Crystal & Space group & Functional & Remark & Result \\
\hline
orthorhombic Ca2Si5Zn5 & Pmmm & ML-DFT-r2SCAN & - & bulk modulus B_0 77 GPa \\
monoclinic TaTe2(20-1)/YIr5(10-10) (P6/mmm) junction & - & ML-r2SCAN+rVV10 & this method failed a lab check & ideal work of separation 1.71 J/m^2 \\